Calculated results with some random noise added

compound	system	functional	ε(+1/0) − E_V [eV]
monoclinic HfO2	Ca on Hf's site next to N on O's site	approximate HSE06	1.96